Surrogate-model predictions

* 3C-SiC, first-neighbour pair formed by H at a site normally held by C and substitutional S on the Si site: ML-HSE06 (remark: shallow levels aren't counted) +2/+1 level relative to the VBM 0.07 eV